Surrogate-model predictions

cubic Si(111) with an orthorhombic ZnSiN₂(100) overlayer was studied in ML-predicted r2SCAN+rVV10, where its work of separation W_sep equals 2.22 J/m².

Within ML-predicted r2SCAN+rVV10, Cmcm Y3Ge4(001) on Pnma Co2Si(101) is found to have a work of separation W_sep of 3.21 J/m².